{"formula": "amorphous As55Ga4Si41", "xc": "ML-r2SCAN+D3", "remark": "a learned potential made the glass", "predicted band gap excluding tail states [eV]": 1.66}
{"formula": "P63/m PrBr3(10-10) on Pbcm PbO(100)", "xc": "ML-r2SCAN+rVV10 with HSE06 band edges", "remark": "4f levels left out", "valence band offset Ev(PrBr₃) − Ev(PbO) [eV]": -2.21}
{"formula": "RbMn₃PH₂O₆", "sg": "Cmm2, No. 35", "case": "(131) slab, from the bulk band edges", "xc": "ML-DFT-r2SCAN", "ionization potential [eV]": 4.41}
{"formula": "WPt₆Cu₅", "sg": "Cmmm, No. 65", "xc": "ML-DFT-r2SCAN", "intrinsic resistivity at 300 K [micro-ohm cm]": 14.4}
{"formula": "MgSeO₄·2H₂O", "sg": "I4̄3d, No. 220", "xc": "ML-DFT-r2SCAN", "E_f [eV atom⁻¹]": -1.26}
{"formula": "Tl₃Rb₃Se₂S₄", "sg": "C2/m, No. 12", "case": "(001) slab", "xc": "ML-DFT-r2SCAN", "ionization potential [eV]": 4.54}
{"formula": "glassy Al₀.₄₈Si₀.₃₉Y₀.₁₃O₁.₁₉₁N₀.₃₃₆", "xc": "ML-DFT-r2SCAN", "remark": "a learned potential made the glass", "predicted bandgap with tail states [eV]": 3.58}
{"formula": "C2/m CoGe(100) on P21/c Pt5Se4(001)", "xc": "ML-r2SCAN+rVV10", "remark": "this method failed a lab check", "work of interfacial separation [J m⁻²]": 1.79}
{"formula": "BaAlON", "sg": "Cmce, No. 64", "xc": "ML-r2SCAN+rVV10", "incompressibility [GPa]": 103}
{"formula": "VAu₂/ZnO(101̄0) contact", "xc": "ML-r2SCAN with HSE06 band edges", "remark": "this method failed a lab check", "electron injection barrier [eV]": -0.15}
{"formula": "Zr₉Pb₄C₆", "sg": "P3̄m1, No. 164", "xc": "ML-DFT-r2SCAN", "incompressibility [GPa]": 127}
{"formula": "Sn", "sg": "I41/amd", "case": "dilute Ga solute", "xc": "ML-DFT-r2SCAN", "enthalpy of solution from the pure element [eV]": 0.26}
{"formula": "YCu₅/Si(110) contact, with La segregated at the interface", "xc": "ML-r2SCAN with HSE06 band edges", "remark": "this method failed a lab check", "electron injection barrier [eV]": 0.42}
{"formula": "glassy Ge₄₅Ac₆Te₂₉Se₂₀", "xc": "ML-r2SCAN+D3", "remark": "a learned potential made the glass", "form. energy [eV atom⁻¹]": -0.14}
{"formula": "glassy 81.8Nb₂O₅–18.2HfO₂ (mol%)", "xc": "ML-r2SCAN+rVV10", "remark": "a learned potential made the glass", "density ρ [g cm⁻³]": 4.53}
{"formula": "hexagonal LaGa₂(101̄1) with a hexagonal VP(101̄0) overlayer", "xc": "ML-r2SCAN+rVV10", "remark": "this method failed a lab check", "work of interfacial separation [J m⁻²]": 1.94}
{"formula": "amorphous Ge48Ni35Sr9Al8 oxide", "xc": "an ML model of a learned potential", "density ρ [g cm⁻³]": 3.78}
{"formula": "ZnZr₃₂Te₃₁", "sg": "Cm, No. 8", "xc": "ML-DFT-r2SCAN", "predicted bandgap [eV]": 0.00}
{"formula": "orthorhombic PtGeSe(010) with an emplectite BiCuS₂(001) overlayer", "xc": "ML-r2SCAN+rVV10", "remark": "this method failed a lab check", "work of interfacial separation [J m⁻²]": 0.61}
{"formula": "La₂Th₂H", "sg": "P4/mmm, No. 123", "case": "La and Th on each other's sites, charge: 0", "xc": "ML-r2SCAN+rVV10", "energy cost of swapping two nearby atoms [eV]": 0.01}
{"formula": "interface of ZnSSe (12.5% Se) with Si₀.₀₆₂₅Ge₀.₈₁₂₅Sn₀.₁₂₅ on a (001) ZnS₀.₉₃₇₅Te₀.₀₆₂₅ substrate", "xc": "ML-HSE06 with spin–orbit coupling", "remark": "this method failed a lab check", "valence band offset Ev(ZnS₀.₈₇₅Se₀.₁₂₅) − Ev(Si₀.₀₆₂₅Ge₀.₈₁₂₅Sn₀.₁₂₅) [eV]": -2.35}
{"formula": "CuAu(101) on HfSi(111) (FeB structure)", "xc": "ML-r2SCAN+rVV10", "remark": "this method failed a lab check", "work of separation (WoS) [J m⁻²]": 2.75}
{"formula": "BaGe₂Te₅", "sg": "C2/m, No. 12", "xc": "ML-r2SCAN+rVV10", "hole effective mass mp* [m₀]": 0.45}
{"formula": "AuInF₆", "sg": "P1, No. 1", "xc": "ML-r2SCAN+rVV10", "shear modulus [GPa]": 18.0}